Estimates from a network trained on simulations for materials that may not exist.

ML-r²SCAN+rVV10 with HSE06 band edges gives Al₂O₃(011̄2) (R3̄c) covered by CaCl₂(010) (Pnnm) a VBO (film relative to the substrate) of 0.65 eV.
ML-r²SCAN+rVV10 with HSE06 band edges predicts that PbSe(110) (Fm3̄m) covered by Mg₂GeO₄(110) (Fd3̄m) has a VBO (film relative to the substrate) of -3.36 eV.
ML-r²SCAN+rVV10 with HSE06 band edges gives BiGaO₃(001) (Pcca) covered by Sb₂Se₃(100) (Pnma) a VBO (film relative to the substrate) of 1.43 eV.
ML-r²SCAN+rVV10 with HSE06 band edges gives CaWO₄(001) (I4₁/a) covered by Na₂S(111) (Fm3̄m) a VBO (film relative to the substrate) of 3.26 eV.